Surrogate-model predictions

With ML-estimated HSE06, we obtain for the nearest-neighbour pair of substitutional Mg on the Hf site and an interstitial Ni atom in polar orthorhombic HfO2 (remark: shallow levels aren't counted) a transition level above valence band (+1/0) of 1.8 eV.